Throughout this document, values are a machine-learned model's estimates of what the named functional would produce, not calculations or measurements. Some random noise has been added.

ML-predicted DFT-r2SCAN | substitutional Ga on the Si site at the buried interface of ScSn<sub>2</sub>-covered silicon(110) (remark: an idealized interface) | interface segregation energy (referenced to the dopant inside the semiconductor, negative if the best interface site attracts it) | -0.8 eV
The segregation energy (best interface site versus semiconductor bulk, negative values favour pile-up) that ML-predicted DFT-r2SCAN assigns to a single B interstitial at the interface between magnesium and silicon(001) (remark: an idealized interface) is -2.77 eV.
Property: energy of segregation (dopant at the optimal interface site minus dopant in the semiconductor); system: lanthanum monogermanide (relaxed from COD 7222537) on silicon(001) with one Sc atom in an interstitial position at the interface (remark: an idealized interface); ML-predicted DFT-r2SCAN value: -1.52 eV.
The ML-predicted DFT-r2SCAN result for the minimum segregation energy (interface minus semiconductor interior, at the most favourable site) of interstitial Au at an interface site in the rhodium silicide/silicon(110) stack (remark: an idealized interface) is -2.8 eV.
Here the segregation energy (final minus initial energy as the dopant leaves the semiconductor interior for the best interface site) for the W_i defect where tungsten digermanide (MoSi2 type) meets silicon(110) (remark: an idealized interface) is given by ML-predicted DFT-r2SCAN as about -1.7 eV.
The ML-predicted DFT-r2SCAN number for the interfacial segregation energy of the Bi_Ge substitutional defect at the junction of Er<sub>3</sub>Si<sub>5</sub> and germanium(001) (remark: an idealized interface) is -1.3 eV.
For the Mg-on-Ge substitution at the Lu<sub>3</sub>Si<sub>5</sub>/germanium(110) interface (remark: an idealized interface), ML-predicted DFT-r2SCAN gives the bulk-to-interface transfer energy (dopant energy at the best interface site minus that in the semiconductor) as about -1.8 eV.
With ML-predicted DFT-r2SCAN, the interfacial segregation energy for the Ta interstitial located at the silicon(001)/TiIr boundary (remark: an idealized interface) is -2.17 eV.
For the interface segregation energy for an extra Cu atom between lattice sites at the buried interface of Hf<sub>5</sub>Ge<sub>3</sub>-covered silicon(110) (remark: an idealized interface), the ML-predicted DFT-r2SCAN value is about -2.0 eV.
ML-predicted DFT-r2SCAN bulk-to-interface segregation energy for the Na_i defect at the boundary between silicon(001) and a film of nickel germanide (remark: an idealized interface): -1.8 eV.
